Machine-learning estimates for materials that may not exist:

Formula  Symmetry  Theory  Result
aluminium monotelluride (AlTe)  No. 62  ML-r2SCAN  minimum lattice thermal conductivity 0.371 W/mK
BaSr3Ca8  Cm  ML-r2SCAN  interband ε2 at 1.25 eV 14.6
CeTiF6  No. 71  ML-r²SCAN+U  estimated smallest direct gap 1.12 eV
D03-ordered Fe3Al(110) covered by hexagonal Ti(10-10)  -  ML-r²SCAN+rVV10  shortest film–substrate distance 2.44 angstrom